Machine-learning estimates, not calculations

β-Si3N4, Si in place of one N atom beside an As_Si substitution; estimated HSE06; binding energy (positive if they attract) (As_Si(0) + Si_N(-1) → As_Si–Si_N(-1)): 3.97 eV
β-SiC, Be-on-Si substitution in the first coordination shell of the Cl-on-C substitution; surrogate HSE06 (remark: shallow levels aren't counted); thermodynamic +1/-1 level above the valence band: 2.22 eV
Y3Al5O12, Ca interstitial in the +2 charge state, garnet; ML-r2SCAN; migration barrier: 0.89 eV
germanium, O_Ge-Sb_Ge complex; ML-HSE06; binding energy (attraction positive) for O_Ge(-2) + Sb_Ge(+1) → O_Ge–Sb_Ge(-1): 1.35 eV
wurtzite GaN, Be at an interstitial site in the first coordination shell of interstitial Ga; ML-predicted HSE06 (remark: shallow levels aren't counted); energy of the +3/+2 transition above the valence band top: 2.51 eV
wurtzite ZnO in P63mc, first-neighbour pair formed by the Zn vacancy and a single N interstitial; estimated HSE06; pair binding energy at total charge +2: 3.58 eV
α-quartz SiO2, Mg_Si-N_i complex; ML-HSE06; binding energy (Fermi level at the conduction band's bottom): -1.48 eV
Hf0.5Zr0.5O2 in hafnia's polar orthorhombic form, with Hf and Zr in alternate (001) planes, Cr atom at an interstitial site next to interstitial Fe; ML-predicted HSE06 (remark: shallow levels aren't counted); location of ε(+6/+5) above the valence band edge: 1.42 eV
LiTaO3 in R3c, vanadium migration by the interstitial mechanism, rhombohedral, charge +5; estimated DFT-r2SCAN; migration barrier: 3.02 eV
β-Ga2O3, manganese on the gallium site paired with nitrogen substituting for oxygen; ML-estimated HSE06 (remark: shallow levels aren't counted); thermodynamic charge transition level (0/-1) from the valence band: 2.57 eV
SiGe, ordered as zinc blende (the real alloy is random), As_Si-Pd_Ge complex; ML-HSE06; binding energy (positive if they attract) (As_Si(+1) + Pd_Ge(-2) → As_Si–Pd_Ge(-1)): 1.06 eV
Al2O3 in C2/m, Cu interstitial in the +2 charge state, θ-phase; estimated HSE06; migration enthalpy: 0.33 eV